Zn0.1875Cd0.8125Se/In0.5Al0.5As on GaSb(001) by ML-HSE06+SOC (remark: this method failed a lab check) -> valence band lineup (Zn0.1875Cd0.8125Se measured from In0.5Al0.5As) -0.67 eV
junction between Al0.875In0.125As and Al0.875Ga0.125As0.8125P0.1875 on a (001) GaAs substrate by ML-HSE06+SOC (remark: this method failed a lab check) -> valence band lineup (In0.125Al0.875As measured from Al0.875Ga0.125As0.8125P0.1875) 0.14 eV
junction between Ge0.71875Si0.28125 and Ge on a (001) Si0.75Ge0.25 substrate by ML-HSE06+SOC (remark: this method failed a lab check) -> valence band lineup (Si0.28125Ge0.71875 measured from Ge) -0.30 eV
In0.5Ga0.5As/In0.4375Al0.5625As on AlP(001) by ML-HSE06+SOC (remark: this method failed a lab check) -> valence band lineup (In0.5Ga0.5As measured from In0.4375Al0.5625As) 0.35 eV